# Estimates from a network trained on simulations (not first-principles results)

## HgLu2O4 (space group Fd-3m), F_O defect
ML-DD-RSH-CAM results
remark: further charges may be stable
transition level ε(0/1−) measured from the VBM: 3.7 eV